These calculated values have been blurred a little, so none is exact

At the approximate HSE06 level, Cu on Ga's site next to Sn on Ga's site in zinc-blende GaAs (F-43m) (remark: at or just beyond a band edge in HSE06) shows a charge-state transition level (+/0) referenced to the VBM of 0 eV.
At the approximate HSE06 level, indium interstitial migration in monoclinic zirconium dioxide (P21/c) (monoclinic, q = +1) shows a migration energy barrier Em parallel to the (1 0 0) plane of 1.61 eV.